Estimated by a model fitted to DFT

ML-estimated r2SCAN+rVV10 run on hexagonal Nb2AlC (0001)/rhombohedral LaCuO2 (11-20) interface (remark: this method failed a lab check: work of separation) finished: work of interfacial separation = 1.81 J/m2
ML-estimated r2SCAN+rVV10 run on Cu3Au (111)/potassium bromide (001) interface (remark: this method failed a lab check: a work of adhesion's change between two substrates) finished: work of separation (WoS) = 0.45 J/m2
ML-estimated r2SCAN+rVV10 run on orthorhombic perovskite sodium magnesium fluoride (010)/cubic copper tantalum selenide (110) interface finished: work of interfacial separation = 0.41 J/m2
ML-estimated r2SCAN+rVV10 run on fcc actinium (100)/B2 HoRh (111) interface finished: work of interfacial separation = 2.74 J/m2
ML-estimated r2SCAN+rVV10 run on Fm-3m Li3Sb(110) on I4/mmm Sr4P2O(001) finished: work of interfacial separation = 0.71 J/m2
ML-estimated r2SCAN+rVV10 run on cubic gallium arsenide (100)/orthorhombic lanthanum chromite (001) interface finished: work of interfacial separation = 1.1 J/m2
ML-estimated r2SCAN+rVV10 run on tetragonal Zr5Te4 (110)/hexagonal rhenium (0001) interface finished: work of interfacial separation = 2.19 J/m2
ML-estimated r2SCAN+rVV10 run on Fd-3m Si(110) on Cmcm AgCuS(110) finished: work of interfacial separation = 1.63 J/m2
ML-estimated r2SCAN+rVV10 run on hexagonal beryllium oxide (11-20)/rhombohedral Ca2Pt3O8 (0001) interface finished: work of interfacial separation = 0.52 J/m2
ML-estimated r2SCAN+rVV10 run on hafnium (0001)/TiAl-terminated Ti3AlN (111) interface (remark: this method has passed no lab check, and failed one on pairs that react) finished: work of separation (WoS) = 3.95 J/m2
ML-estimated r2SCAN+rVV10 run on cubic niobium-tin (111)/cubic iridium (111) interface finished: work of interfacial separation = 4.9 J/m2
ML-estimated r2SCAN+rVV10 run on cubic Sc3InN (110)/δ-NbN (100) interface finished: work of interfacial separation = 1.97 J/m2
ML-estimated r2SCAN+rVV10 run on tetragonal HgCdTe2 (100) [zincblende (110)]/hexagonal boron nitride (0001) interface finished: work of interfacial separation = 0.24 J/m2
ML-estimated r2SCAN+rVV10 run on Fm-3m TiN(100) on R-3c ScBO3(10-14) (remark: this method failed a lab check: work of separation) finished: work of interfacial separation = 0.92 J/m2
ML-estimated r2SCAN+rVV10 run on monoclinic zirconia (110)/cubic beryllium sulfide (110) interface finished: work of interfacial separation = 0.81 J/m2
ML-estimated r2SCAN+rVV10 run on Pm-3m HoTl(100) on I-42m Cu2WS4(001) (remark: this method failed a lab check: work of separation) finished: work of interfacial separation = 2.17 J/m2